Surrogate-model predictions (not calculations)

MgMoO4 in P2/c, interstitial H, in the growth that favours it most by ML-r2SCAN with HSE06 band edges (remark: further charges may be stable) -> formation energy (EF = Eg/2) -0.55 eV
Cu3S2Se in P-6m2 by ML-r2SCAN meta-GGA (remark: without LO-TO splitting) -> maximum zone-center phonon frequency (no LO-TO splitting) 366 cm-1